Estimated by a model fitted to DFT

hexagonal Nb2AlC (0001)/L12 NbIr3 (110) by ML-estimated r2SCAN+rVV10 → work of separation 6.29 J/m2
Re (0001) on top of ZrSi (111) (FeB structure) by ML-estimated r2SCAN+rVV10 (remark: this method has passed no lab check, and failed one on pairs that react) → work of separation 3.82 J/m2
P63/mmc Sm(0001) on Pbcn W2C(101) by ML-estimated r2SCAN+rVV10 → work of separation 3.95 J/m2
cubic FeNi3 (111)/cubic InAs (100) by ML-estimated r2SCAN+rVV10 (remark: this method failed a lab check: work of separation) → work of separation 2.25 J/m2
orthorhombic Nb2B3 (010)/hexagonal WN (10-10) by ML-estimated r2SCAN+rVV10 → work of separation 3.57 J/m2
SiC (110) (F-43m)/monoclinic HfS3 (001) by ML-estimated r2SCAN+rVV10 → work of separation 0.79 J/m2
Mo (110) on top of Zr-terminated SrZrO3 (101) (orthorhombic perovskite structure) by ML-estimated r2SCAN+rVV10 (remark: this method failed a lab check: a work of adhesion's change between two substrates) → work of separation 1.73 J/m2
Fm-3m PtIn2(111) on F-43m CuBr(110) by ML-estimated r2SCAN+rVV10 (remark: this method failed a lab check: work of separation) → work of separation 0.73 J/m2